| Formula | Symmetry | Theory | States at Fermi level with spin-orbit coupling [per eV per atom] |
|---|---|---|---|
| Ta4CuGe4 | C2/m | ML-r2SCAN | 0.30 |
| MoNiPt | I4mm | ML-r2SCAN | 0.7 |
| La3Pt4Ge2 | C2/m | ML-r2SCAN | 0.60 |
| CrFe3Ru4 | P4/mmm | ML-r2SCAN | 0.7 |